Estimates for ideal, clean interfaces

Ni₃Sn₄(100) [C2/m] deposited on Pt₂B(101̄0) [P6₃/mmc]
functional: ML-r2SCAN+rVV10
W_sep: 2.9 J m⁻²

NiAl(110) on Sr-ended SrZrO3(010) (orthorhombic perovskite structure)
functional: ML-r2SCAN+rVV10
remark: this method failed a lab check: a work of adhesion's change between two substrates
W_sep: 1.08 J m⁻²

Zr₂Ni(101) [I4/mcm] deposited on AgScO₂(011̄2) [R3̄m]
functional: ML-r2SCAN+rVV10
remark: this method failed a lab check: work of separation
W_sep: 2.48 J m⁻²

Immm Nb3B4(001) on P21/c La2SiO5(010)
functional: ML-r2SCAN+rVV10
remark: this method failed a lab check: work of separation
W_sep: 1.3 J m⁻²

interface between NiAl(110) and N-ended MoN(112̄0) (δ-MoN type)
functional: ML-r2SCAN+rVV10
remark: this method has passed no lab check, and failed one on pairs that react
W_sep: 1.63 J m⁻²

P4/mmm CuAu(001) on I4/mmm MoSi2(001)
functional: ML-r2SCAN+rVV10
W_sep: 3.63 J m⁻²

Cu₃Au(110) [Pm3̄m] deposited on Pt₂B(0001) [P6₃/mmc]
functional: ML-r2SCAN+rVV10
W_sep: 3.62 J m⁻²

I4/mmm TiGa3(001) on Fm-3m BaSe(100)
functional: ML-r2SCAN+rVV10
remark: this method failed a lab check: work of separation
W_sep: 0.75 J m⁻²

LiF(100) [Fm3̄m] deposited on Si(111) [Fd3̄m]
functional: ML-r2SCAN+rVV10
W_sep: 0.47 J m⁻²

P63/mmc Ti2AlC(0001) on P4/mbm Hf3Ge2(111)
functional: ML-r2SCAN+rVV10
W_sep: 3.58 J m⁻²

IrGe₄(101̄1) [P3₁21] deposited on CsBr(100) [Pm3̄m]
functional: ML-r2SCAN+rVV10
remark: this method failed a lab check: work of separation
W_sep: 0.27 J m⁻²

NbN(101̄1) [P6̄m2] deposited on Sn(101) [I4₁/amd]
functional: ML-r2SCAN+rVV10
W_sep: 2.62 J m⁻²